Within ML-r2SCAN and r2SCAN+rVV10, C6Se15N4 (space group P1) is found to have an electronic dielectric constant of 5.5.
Within ML-r2SCAN+U and HSE06, BaCoSiO4 (space group C2221) is found to have an electronic dielectric constant of 3.1.
ZnSiNP (space group Cc) was studied in ML-r2SCAN, where its r2SCAN-calculated ε_inf equals 7.2.
Ba2CaTl2P4 (space group C2/m) was studied in ML-HSE06, where its electronic dielectric constant equals 10.
Within ML-r2SCANh, Ba2Mg2Si2B2O11 (space group Pbcn) is found to have an electronic dielectric constant of 2.9.
Within ML-r2SCAN, Mg3SnTe4 (space group I-42m) is found to have a r2SCAN-calculated ε_inf of 6.8.
Sb2TeS2 (space group R3m) was studied in ML-r2SCAN, where its r2SCAN-calculated ε_inf equals 21.
Dy2O2S (space group P-3m1) was studied in ML-r2SCAN and HSE06, where its electronic dielectric constant equals 4.5.
NaLiSe (space group P4/nmm) was studied in ML-HSE06, where its electronic dielectric constant equals 4.0.
Within ML-r2SCAN, K4ZnO3 (space group P-1) is found to have an electronic dielectric constant of 2.9.
Li4Re2O9 (space group P-3c1) was studied in ML-r2SCANh, where its electronic dielectric constant equals 3.8.
Within ML-HSE06, CaBa2F6 (space group P-31m) is found to have an electronic dielectric constant of 2.2.